# Machine-learning estimates (not calculations)

| Compound | Method | Remark | Interfacial work of separation [J/m²] |
|---|---|---|---|
| Pb(001) deposited on PtSi(210) (MnP structure) | ML-r2SCAN+rVV10 | this method failed a lab check | 1.36 |
| Zn(0001) deposited on LaOBr(001) (matlockite structure) | ML-r2SCAN+rVV10 | this method failed a lab check | 0.28 |
| TiAl(101) deposited on Mo5Si3(101) (W5Si3 structure) | ML-r2SCAN+rVV10 | this method failed a lab check | 4.01 |
| RuAl(110) deposited on B2O3(01−11) (trigonal boria structure) | ML-r2SCAN+rVV10 | this method failed a lab check | 0.45 |
| Al(111) deposited on C-terminated W2C(110) (ζ-Fe2N structure) | ML-r2SCAN+rVV10 | this method failed a lab check | 2.62 |
| Pd(111) deposited on Sn-terminated Ti2SnC(0001) (211 MAX structure) | ML-r2SCAN+rVV10 | this method failed a lab check | 3.42 |
| Ni(111) deposited on LiTaO3(11−20) (lithium niobate structure) | ML-r2SCAN+rVV10 | this method failed a lab check | 1.53 |
| V(110) deposited on CaMoO4(001) (scheelite structure) | ML-r2SCAN+rVV10 | this method failed a lab check | 2.80 |
| CuZn(110) on YTaO4(010) (M′-fergusonite structure) | ML-r2SCAN+rVV10 | this method failed a lab check | 0.53 |
| CuAu(101) on SiC(110) (zinc blende structure) | ML-r2SCAN+rVV10 | this method failed a lab check | 2.41 |
| Cu(001) deposited on La2SiO5(−101) (X1 oxyorthosilicate structure) | ML-r2SCAN+rVV10 | this method failed a lab check | 0.99 |
| Cu(001) on TiSi(110) (FeB structure) | ML-r2SCAN+rVV10 | this method failed a lab check | 2.92 |
| Ag(111) on Nb2C(0001) (anti-CdI2 structure) | ML-r2SCAN+rVV10 | this method failed a lab check | 3.21 |
| Ru(0001) deposited on Ta2O5(111) (B-type pentoxide structure) | ML-r2SCAN+rVV10 | this method failed a lab check | 1.50 |
| Pd(111) deposited on MgO(001) (rock salt structure) | ML-r2SCAN+rVV10 | this method failed a lab check | 1.03 |
| Cd(0001) deposited on CaF2(111) (fluorite structure) | ML-r2SCAN+rVV10 | this method failed a lab check | 0.32 |
| CuAu(101) on V-ended V3Si(111) (A15 structure) | ML-r2SCAN+rVV10 | this method failed a lab check | 3.34 |
| TiN(001) on KMgF3(110) (cubic perovskite structure) | ML-r2SCAN+rVV10 | this method failed a lab check | 0.63 |
| Sb(0001) on W-ended W2B(001) (CuAl2 structure) | ML-r2SCAN+rVV10 | this method failed a lab check | 2.12 |
| RuAl(110) on V2C(110) (ζ-Fe2N structure) | ML-r2SCAN+rVV10 | this method failed a lab check | 4.29 |
| Y(0001) deposited on Zr-terminated CaZrO3(010) (orthorhombic perovskite structure) | ML-r2SCAN+rVV10 | this method failed a lab check | 2.06 |
| Ir(111) deposited on Si-terminated RuSi(111) (caesium chloride structure) | ML-r2SCAN+rVV10 | this method failed a lab check | 3.91 |
| Li(110) on ZrO2(−111) (baddeleyite structure) | ML-r2SCAN+rVV10 | this method failed a lab check | 1.30 |
| Sn(100) on C(0001) (graphite structure) | ML-r2SCAN+rVV10 | this method failed a lab check | 0.38 |
| NiAl(110) deposited on Sr-terminated SrSnO3(010) (orthorhombic perovskite structure) | ML-r2SCAN+rVV10 | this method failed a lab check | 1.01 |
| Rh(111) deposited on HfSi(111) (FeB structure) | ML-r2SCAN+rVV10 | this method failed a lab check | 4.85 |
| Cu(111) deposited on SrSnO3(001) (orthorhombic perovskite structure) | ML-r2SCAN+rVV10 | this method failed a lab check | 1.48 |
| Ni(111) deposited on Ta-terminated Ta2N(0001) (ε-Fe2N structure) | ML-r2SCAN+rVV10 | this method failed a lab check | 5.75 |
| Pd(001) on NiSi(011) (MnP structure) | ML-r2SCAN+rVV10 | this method failed a lab check | 4.16 |
| Al3Sc(111) deposited on YPO4(100) (zircon structure) | ML-r2SCAN+rVV10 | this method failed a lab check | 0.74 |
| Zr(0001) deposited on MgF2(100) (rutile structure) | ML-r2SCAN+rVV10 | this method failed a lab check | 0.91 |
| Ca(111) deposited on Sr-terminated SrHfO3(010) (orthorhombic perovskite structure) | ML-r2SCAN+rVV10 | this method failed a lab check | 0.97 |